Estimated by a model fitted to DFT

Crystal  Functional  Remark  Work of separation [J m⁻²]
P63/mmc AlTi4N3(0001) on Fm-3m Co2FeGa(100)  estimated r2SCAN+rVV10  -  4.77
orthorhombic ZrGe₂ (021) deposited on cubic Cu (111)  estimated r2SCAN+rVV10  -  2.36
tetragonal WB (001) deposited on trigonal Sb₂Te (0001)  estimated r2SCAN+rVV10  -  1.23
cubic Fe (110) deposited on orthorhombic SrSn (010)  estimated r2SCAN+rVV10  -  1.68
orthorhombic LaRh (010) deposited on orthorhombic NiSb₂ (110)  estimated r2SCAN+rVV10  -  2.51
cubic La (111) deposited on orthorhombic PtGe₂ (101)  estimated r2SCAN+rVV10  -  2.88
Fm-3m Au(110) on R-3c TeO3(01-12)  estimated r2SCAN+rVV10  this method failed a lab check: work of separation  1.77
cubic NbO (110) deposited on orthorhombic Mo₂C (101)  estimated r2SCAN+rVV10  -  3.52
P42/mnm MoO2(001) on Fm-3m Xe(100)  estimated r2SCAN+rVV10  this method failed a lab check: work of separation  0.22
cubic PtIn₂ (110) deposited on orthorhombic Nb₃B₄ (001)  estimated r2SCAN+rVV10  -  3.01
cubic Pd₃Sn (111) deposited on cubic SrTiO₃ (110)  estimated r2SCAN+rVV10  this method failed a lab check: work of separation  0.88
I4/mmm TiGa3(001) on Cmc21 SrBi2Ta2O9(100)  estimated r2SCAN+rVV10  this method failed a lab check: work of separation  2.68
cubic Cr (100) deposited on tetragonal Bi₂O₂Te (103)  estimated r2SCAN+rVV10  this method failed a lab check: work of separation  2.16
R-3m Bi4Se3(0001) on P-3m1 Ge2As2Te5(0001)  estimated r2SCAN+rVV10  this method failed a lab check: work of separation  0.38
rhombohedral Sr₃V₂O₈ (0001) deposited on tetragonal LaCuOS (001)  estimated r2SCAN+rVV10  -  1
cubic Ca (111) deposited on cubic V₃Sb (110)  estimated r2SCAN+rVV10  -  2.25
trigonal Ni₂In₃ (0001) deposited on cubic LuS (100)  estimated r2SCAN+rVV10  -  1.51
Fd-3m SrPd2(100) on R-3m NaYS2(10-14)  estimated r2SCAN+rVV10  this method failed a lab check: work of separation  1.12
orthorhombic ScAlN₂ (110) [wurtzite (10-10)] deposited on monoclinic Ba₃P₁₄ (010)  estimated r2SCAN+rVV10  -  0.85
trigonal BeF₂ (10-10) deposited on orthorhombic BeSiN₂ (010)  estimated r2SCAN+rVV10  -  2.3
Ag (111) on a monoclinic tungsten trioxide-type WO₃ (010) substrate  estimated r2SCAN+rVV10  this method failed a lab check: a work of adhesion's change between two substrates  0.61
hexagonal ScB₂ (11-20) deposited on orthorhombic Ga (111)  estimated r2SCAN+rVV10  -  2.81
tetragonal IrO₂ (110) deposited on orthorhombic SrIn₂O₄ (001)  estimated r2SCAN+rVV10  this method failed a lab check: work of separation  1.34
tetragonal Hf₃Te₂ (001) deposited on tetragonal Mn₃Ga (001)  estimated r2SCAN+rVV10  -  1.53